According to ML-r2SCAN+rVV10, monoclinic As₅P₁₀H₉S₁₂ (space group P2₁, #4) has a predicted direct band gap deformation potential ∂E_g,dir/∂ln V of 1.55 eV.